ML-r2SCAN+rVV10 gives Se4 Si7 Ti1 (Imma) an E_form of -0.3 eV atom⁻¹. ML-DFT (r2SCAN) predicts that Ca1 Nb4 O11 (P6322) has an E_form of -3.0 eV atom⁻¹. ML-DFT (r2SCAN) predicts that BaLaNbO5 (P-1) has an E_form of -3.3 eV atom⁻¹. ML-hybrid DFT (HSE06) predicts that ordered Ti0.75Hf0.25S2 (I-42m) has an E_form of -1.5 eV atom⁻¹.